A fitted model's guesses for possibly hypothetical materials (not calculations)

[ML-r2SCAN+U] Li2NiMn2O6 (Cmce), (401) surface: ionization energy = 5.57 eV
[ML-DFT (r2SCAN)] Mg2Sc3Br3F16 (P21/c), (101) surface: ionization energy = 7.54 eV